# Neural-network predictions (not first-principles results)

We ran ML-r2SCAN+rVV10 on Cu<sub>67</sub>H<sub>33</sub> glass (at.%, 1.944 g/cm3) (remark: a learned potential made the glass) and found that its formation energy is 0.22 eV/atom.
We ran ML-DFT (r2SCAN) on a single silver impurity atom in β-calcium and found that its heat of solution from its element is 0.12 eV.
When the (01-12) face of Na<sub>2</sub>InIrS<sub>4</sub> (space group R-3m, No. 166) is calculated with ML-DFT (r2SCAN), the surface energy is 0.57 J/m2.
When CuAlSeO (space group Cc, No. 9) is calculated with ML-DFT (r2SCAN), the formation energy is -1.47 eV/atom.
We ran ML-DFT (r2SCAN) on a neutral N vacancy in Zr4PtN2 (space group Cmcm) (N-rich) and found that its formation energy is 4.21 eV.
We ran ML-hybrid DFT (HSE06) on Sr<sub>3</sub>Zn<sub>2</sub>Sn<sub>7</sub>F<sub>30</sub> (space group P-1, No. 2) and found that its estimated band gap is 4.68 eV.
We ran ML-r2SCAN+rVV10 with HSE06 band edges on the point defect I<sub>Te</sub> in YAgTe<sub>2</sub> (space group P-42<sub>1</sub>m, No. 113) (in the growth that favours it most) (remark: further charges may be stable) and found that its formation energy with Fermi level in mid gap is 1.05 eV.
When a Fdd2 PdF<sub>4</sub>(110)/P4<sub>2</sub>/mmc PtS(101) junction is calculated with ML-r2SCAN+rVV10 with HSE06 band edges, the valence offset (film less substrate) is -1.39 eV.
We ran an ML model of a learned potential on amorphous Ti54Si46 oxynitride with 21% N and found that its density is 3.36 g/cm³.
When YIn2Zn2 (space group Pmmn) is calculated with ML-DFT (r2SCAN), the plasma frequency is 4.45 eV.
We ran ML-DFT (r2SCAN) on FeCuAgSn<sub>2</sub>N (space group P6<sub>3</sub>/mmc, No. 194) and found that its formation energy is 0.07 eV/atom.
When the point defect Zr<sub>La</sub> in double perovskite La<sub>2</sub>MgGeO<sub>6</sub> (in the growth that favours it most) is calculated with ML-r2SCAN with HSE06 band edges (remark: further charges may be stable), the formation energy with Fermi level in mid gap is 1.72 eV.